Rough figures, taken from calculations and perturbed at random

* baddeleyite-type HfO2, Mg on Hf's site next to interstitial F: approximate HSE06 (remark: Mg_Hf–F_i(-1) can rearrange into a lower defect; Mg_Hf–F_i can rearrange into a lower defect; the host may rearrange around F_i(0); F_i can rearrange into a lower defect) E_B (neutral) 0.46 eV
* monoclinic ZrO2, nearest-neighbour configuration of one F atom in an interstitial position and Si on the Zr sublattice: approximate HSE06 (remark: Si_Zr–F_i(+1) can rearrange into a lower defect; Si_Zr–F_i can rearrange into a lower defect; the host may rearrange around Si_Zr–F_i(+1); the host may rearrange around F_i(0); F_i can rearrange into a lower defect) stabilization energy of the pair in Si_Zr(+1) + F_i(0) → Si_Zr–F_i(+1) 0.38 eV
* quartz (SiO2) (P3221), complex of Mg in place of one Si atom and a F_i interstitial: approximate HSE06 (remark: Mg_Si–F_i(-1) can rearrange into a lower defect; Mg_Si–F_i can rearrange into a lower defect; the host may rearrange around Mg_Si(0); F_i can rearrange into a lower defect) binding energy of the pair in charge state -1 1.28 eV
* bulk 2H-WS2, O-on-S substitution paired with a vacancy left by a missing W atom at nearest-neighbour distance: approximate HSE06 neutral complex dissociation energy 0.66 eV
* cubic BN, Be on B's site next to Si on B's site: approximate HSE06 Fermi-level-dependent binding energy at the valence band's top 0.81 eV
* wurtzite GaN (P63mc), Mn_Ga-V_N complex: approximate HSE06 pair binding energy at total charge 0 1.52 eV
* wurtzite ZnO, Cu on Zn's site next to a vacancy of O: approximate HSE06 energy gain upon Cu_Zn(0) + v_O(+2) → Cu_Zn–v_O(+2) 0.17 eV
* zinc-blende GaAs, complex of As replacing a Ga atom and a vacancy on the Ga site: approximate HSE06 (remark: As_Ga–v_Ga can rearrange into a lower defect; v_Ga can rearrange into a lower defect) neutral complex dissociation energy 1.9 eV
* beta-Si3N4 (P63/m), P substituting for Si as a nearest neighbour of the C_Si substitutional defect: approximate HSE06 binding energy (positive if they attract) (Fermi level at mid-gap) 0.57 eV
* β-Ga2O3, nearest-neighbour pair of the Si-on-Ga substitution and the V_Ga defect: approximate HSE06 (remark: Si_Ga–v_Ga(+2) can rearrange into a lower defect; the host may rearrange around Si_Ga–v_Ga(+2); Si_Ga–v_Ga can rearrange into a lower defect; v_Ga(+2) can rearrange into a lower defect; the host may rearrange around v_Ga(+2); v_Ga can rearrange into a lower defect) binding energy when E_F lies at the host's own trapped hole's level -0.27 eV
* 4H-SiC, nearest-neighbor pair of a Sc atom occupying a Si site and Sc at a Si site: approximate HSE06 binding energy in the neutral charge state 0.02 eV
* diamond-cubic Ge, vacant Ge site and a single F interstitial on neighbouring sites: approximate HSE06 charge-neutral pair binding energy 1.92 eV
* bixbyite Y2O3, nearest-neighbour pair of the O interstitial and interstitial O: approximate HSE06 pair binding energy at total charge +1 0.8 eV
* θ-Al2O3, N on O's site next to a vacancy of Al: approximate HSE06 (remark: N_O–v_Al(-4) may not be converged; N_O–v_Al can rearrange into a lower defect; v_Al(-3) may not be converged) binding energy (positive if they attract) (N_O(-1) + v_Al(-3) → N_O–v_Al(-4)) -1.51 eV
* diamond, nearest-neighbour configuration of the C_i defect and B occupying one C site: approximate HSE06 complex binding energy, B_C(-1) + C_i(0) → B_C–C_i(-1) 0.73 eV
* wurtzite AlN, Zn substituting for Al adjacent to Ge occupying one Al site: approximate HSE06 neutral binding energy 5.56 eV
* Hf0.5Zr0.5O2 in hafnia's polar orthorhombic form, with Hf and Zr in alternate (001) planes, La in place of one Hf atom paired with a Mg atom occupying a Hf site: approximate HSE06 (remark: the host may rearrange around Mg_Hf(0)) binding energy (positive if they attract) (between neutral defects) 0.94 eV
* zinc-blende CdTe, nearest-neighbour pair of substitutional Ag on the Cd site and a vacancy on the Te sublattice: approximate HSE06 neutral complex dissociation energy 1.48 eV
* diamond cubic Si (Fd-3m), one In atom in place of a host Si atom and Cu at an interstitial site side by side: approximate HSE06 binding energy for all-neutral constituents 1.39 eV
* InGaZnO4 (P2/m), Sn atom occupying an In site next to interstitial O, an ordered alloy: approximate HSE06 (remark: Sn_In–O_i(-1) is lower with its parts further apart) binding energy (positive if they attract) (Sn_In(+1) + O_i(-2) → Sn_In–O_i(-1)) -0.22 eV
* MgO (Fm-3m), Ga_Mg substitutional defect paired with a single Ti atom replacing Mg at nearest-neighbour distance: approximate HSE06 binding energy (positive if they attract) (Ga_Mg(-1) + Ti_Mg(0) → Ga_Mg–Ti_Mg(-1)) 0.62 eV